Values estimated by a neural network

When Co7Cu8GeAu8 in Cm is calculated with ML-DFT-r2SCAN, the plasma frequency is 4.55 eV.